| formula | space group | system | theory | remark | result |
|---|---|---|---|---|---|
| Li2MgGeO4 (lithium magnesium germanate) | Pc | (10-2) slab | ML-r2SCAN+rVV10 | - | E_surf 1.22 J/m^2 |
| LaAuZn intermetallic | P-62m | - | ML-r2SCAN+rVV10 | - | predicted band-gap energy 0.00 eV |
| calcium lanthanum silver antimonide Ca2La8Ag3Sb16 | P-4m2 | (112) slab | ML-r2SCAN+rVV10 | - | E_surf 0.87 J/m^2 |
| Ga12H8CoNiN8O4 | C2/c | - | ML-r2SCAN+rVV10 | - | modulus of rigidity (G) 36.5 GPa |
| barium thorium sulfide BaThS3 | Cmcm | Th_S center | ML-HSE06 | further charges may be stable | trap level Et − Ev (+/0) 2.45 eV |
| titanium oxide Ti13O7 | P-1 | (001) slab | ML-r2SCAN+U | - | WF 3.69 eV |
| glassy 35.1La2O3–42.7ZrO2–17.6Al2O3–4.6SiO2 (mol%) | - | - | ML-r2SCAN+rVV10 | a learned potential made the glass | modulus of elasticity 100 GPa |
| SrO-ended SrTiO3(001) covered by CuZn(110) | - | - | ML-r2SCAN+rVV10 | this method failed a lab check | interface separation energy 0.81 J/m^2 |